| Crystal | Space group | Case | Functional | Remark | Result |
|---|---|---|---|---|---|
| Sc2Pt on SiGe(110) | - | - | ML-r2SCAN | - | interfacial energy γ -0.07 J m-2 |
| Al3Ti7W11 | P-3m1 | - | ML-r2SCAN | - | predicted band gap 0.00 eV |
| Mn3Ta2Te8 | Pbam | - | ML-HSE06 | - | predicted band gap 0.00 eV |
| SrMoF6 | R-3 | - | ML-HSE06 | - | predicted band gap 2.25 eV |
| PdZn | R-3m | (10-17) surface | ML-r2SCAN | - | work function 4.53 eV |
| MgMo2Se4 | Imma | (11-1) slab | ML-r2SCAN+U+rVV10 | - | surface energy per unit area 0.71 J m-2 |
| Ta0.59B0.36W0.05O2.165 glass | - | - | ML-r2SCAN+rVV10 | a learned potential made the glass | ΔE_form -2.80 eV atom⁻¹ |
| Mn(SeO3)2 | P21/c | at 300 K | ML-r2SCAN+U | - | phonon thermal conductivity of the isotopically pure crystal 11.9 W/m-K |